Compound  Symmetry  System  Theory  Remark  Transition level below conduction band (0/-1) [eV]
Cd₃ZnTe₄  I4̄2m  hafnium-for-cadmium substitution  ML-r²SCAN+rVV10 with HSE06 band edges  further charges may be stable  0.01
Mg2TeSe  Cm  Li on Mg's site  ML-HSE06  further charges may be stable  2.33
calcium metaborate(I)  -  oxygen vacancy  ML-r²SCAN with HSE06 band edges  further charges may be stable  0.57
CuGaTeS  Cc  arsenic-for-sulfur substitution  ML-r²SCAN with HSE06 band edges  further charges may be stable  1.45
Mg₂Zn₃SeS₄  I4̄m2  fluorine-for-selenium substitution  ML-HSE06  further charges may be stable  0.58
CdIn₄As₄S  R3m  carbon-for-arsenic substitution  ML-HSE06  further charges may be stable  0.44
Ba₂BiInS₅  Cmc2₁  antimony-for-bismuth substitution  ML-r²SCAN+rVV10 with HSE06 band edges  further charges may be stable  0.47
CsSCN (caesium thiocyanate)  Pnma  hydrogen interstitial defect  ML-DD-RSH-CAM  further charges may be stable  3.04